// Li₂EuGeS₃.₉O₀.₁ (space group I4̄2m, no. 121): ML-estimated direct bandgap is 2.46 electron volts
Re: ML-estimated direct gap of Eu2Cu6Ge3S12
It's 1.65 eV.